{"formula": "Fd-3m Ca2Nb2O7(110) on Fm-3m BaSe(100)", "xc": "ML-r²SCAN+rVV10 with HSE06 band edges", "valence offset (film less substrate) [eV]": -1.22}